These calculated values have been blurred a little, so none is exact.

Question: For single-layer arsenene contacted by TiN(100), what is the unrelaxed work of separation W_sep in approximate r2SCAN+rVV10? Answer: 0.9 J/m2.
The approximate DFT-r2SCAN number for the Eb (solute–vacancy, positive = attractive) of Nb-vacancy-assisted migration of Nb-site Si in bcc niobium is 0.55 eV.
With exchange and correlation described by approximate DFT-HSE06, the ΔE vs. main interface site (Ge site, atomic layer 1 of Ge) for Tl_Ge or Tl_Si at the Ge/Si(110) interface (1.59×10¹⁴ per cm²) is about 0.07 eV.
When the complex formed by substitutional B on the Si site and substitutional B on the Si site in hafnium silicate (I41/amd) is treated with approximate DFT-HSE06, the binding energy (EF at the CBM, positive = bound) is -0.05 eV.
The short answer is that the approximate r2SCAN+rVV10 with HSE06 band edges conduction band offset of HfO2 with respect to SiB3 for HfO2(110) [Fm-3m]/SiB3(010) [Imma] is about -0.3 eV.
The approximate r2SCAN+rVV10 with HSE06 band edges number for the valence band offset of NbFeSb with respect to SrTiO3 of F-43m NbFeSb(100) on Pm-3m SrTiO3(100) is 2.42 eV.
What does approximate r2SCAN+rVV10 with HSE06 band edges give for the valence band offset of Sr2Si with respect to BaSiF6 of Sr2Si(100) [Pnma]/BaSiF6(10-10) [R-3m]? about 7.6 eV.
This section concerns the complex formed by substitutional Ti on the Hf site and substitutional C on the O site in monoclinic hafnium oxide (P21/c), whose lowest energy found relative to the nearest-neighbour configuration for defects 4.36 Å apart in charge state -2 in approximate DFT-r2SCAN is about 0.71 eV.
The entry for Sb for Ge in plane 3 (site 4, with 2 Ge and 2 Si as neighbours) at a contact of amorphous Ti0.33(Si,Ge)0.67 on Si0.5Ge0.5, sample 1 records the approximate r2SCAN (VASP, relaxed, spin orbit: False) dopant segregation energy referenced to the bulk as about -0.68 eV.
[approximate DFT-r2SCAN] The segregation energy from bulk Si for Mg_Ge or Mg_Si at the Ge/Si(001) interface (1.69×10¹⁴ per cm²) is -1.01 eV.
In approximate DFT-r2SCAN, the segregation energy from bulk Ge associated with the Cu interstitial at the interface between Ge and the Si(001) substrate (0.84×10¹⁴ per cm²) (remark: another sort of site lies lower) is -0.5 eV.
Note that the approximate DFT-r2SCAN binding energy (Ge_Al (q = -1) + N_O (q = -1) ⇌ (Ge_Al-N_O) (q = -2), positive = bound) for Ge on Al's site next to N on O's site in α-Al2O3 (R-3c) is -0.3 eV.
System: the complex formed by substitutional Li on the Ga site and substitutional As on the N site in wurtzite gallium nitride (P63mc) (remark: As_N–Li_Ga(+2) can rearrange into a lower defect; As_N–Li_Ga(+2) has rearranged away from the named sites; As_N–Li_Ga can rearrange into a lower defect); functional: approximate DFT-HSE06; metastable (+3/+2) triple donor level below the conduction band: 3.3 eV.
